triclinic Ba2Ti5V6RhO26 [P-1, triclinic] was studied in ML-r2SCAN+U, where its distance to the next valence band of its spin equals 0.036 eV.
Within ML-DFT-r2SCAN, triclinic HgMnHfSe4 [P-1, triclinic] is found to have a distance to the next valence band of its spin of 0.061 eV.
orthorhombic Sb2NiRuO8 [Cmmm, orthorhombic] was studied in ML-r2SCAN+U, where its distance to the next valence band of its spin equals 0.457 eV.
Within ML-r2SCAN+rVV10, Tl2Y2MnS5 [Pnma] is found to have a distance to the next valence band of its spin of 0.003 eV.
Within ML-r2SCAN+rVV10, triclinic C28H24FeN18 [P-1, triclinic] is found to have a distance to the next valence band of its spin of 0.232 eV.
monoclinic NaHgCoF6 [C2/c, monoclinic] was studied in ML-r2SCAN+U, where its distance to the next valence band of its spin equals 0.003 eV.
monoclinic Rb2CoF6 [C2, monoclinic] was studied in ML-r2SCAN+U, where its distance to the next valence band of its spin equals 0.027 eV.
Within ML-r2SCAN+U+rVV10, Ca2NiF6 [P-3] is found to have a distance to the next valence band of its spin of 0.004 eV.
Within ML-DFT-r2SCAN, triclinic K4Eu2UGe4Te16 [P-1, triclinic] is found to have a distance to the next valence band of its spin of 0.020 eV.
monoclinic Sr3TiMo2S9 [C2, monoclinic] was studied in ML-r2SCAN+U, where its distance to the next valence band of its spin equals 0.076 eV.
Within ML-r2SCAN+U, tetragonal ZrV5In3O15 [I4/mmm, tetragonal] is found to have a distance to the next valence band of its spin of 0.005 eV.
hexagonal NiPuO2(CO3) [P63/mmc, hexagonal] was studied in ML-DFT-r2SCAN, where its distance to the next valence band of its spin equals 0.004 eV.
monoclinic Ba2SrCuSb2F14 [C2/c, monoclinic] was studied in ML-DFT-r2SCAN, where its distance to the next valence band of its spin equals 0.002 eV.
monoclinic KPaVO5 [C2/c, monoclinic] was studied in ML-DFT-r2SCAN, where its distance to the next valence band of its spin equals 0.042 eV.
tetragonal K2Ag4Fe2O5 [P42/mnm, tetragonal] was studied in ML-r2SCAN+U, where its distance to the next valence band of its spin equals 0.001 eV.
Within ML-DFT-r2SCAN, monoclinic Sr2PuZrN4 [P2/m, monoclinic] is found to have a distance to the next valence band of its spin of 0.078 eV.
monoclinic Sr2MnPuO6 [P21/c, monoclinic] was studied in ML-r2SCAN+U, where its distance to the next valence band of its spin equals 0.019 eV.
Within ML-r2SCAN+U, orthorhombic Fe4S2(S3)(VS4)3(S2)2 [Cmm2, orthorhombic] is found to have a distance to the next valence band of its spin of 0.014 eV.
monoclinic Ca2Cu(OH)6 [P21/c, monoclinic] was studied in ML-DFT-r2SCAN, where its distance to the next valence band of its spin equals 0.042 eV.
Within ML-DFT-r2SCAN, monoclinic Tl3GaCr2S6 [Cm, monoclinic] is found to have a distance to the next valence band of its spin of 0.208 eV.
Within ML-r2SCAN+U, Fe4O2(O3)(BO4)3(O2)2 [Cmm2] is found to have a distance to the next valence band of its spin of 0.012 eV.
Within ML-r2SCAN+rVV10, rhombohedral Cs3Ce3ZrS8 [R-3m, rhombohedral] is found to have a distance to the next valence band of its spin of 0.000 eV.
Within ML-DFT-r2SCAN, tetragonal Cu2(OH)3Cl [P-4, tetragonal] is found to have a distance to the next valence band of its spin of 0.055 eV.
triclinic SrMn3TcAs6F42 [P-1, triclinic] was studied in ML-r2SCAN+U, where its distance to the next valence band of its spin equals 0.041 eV.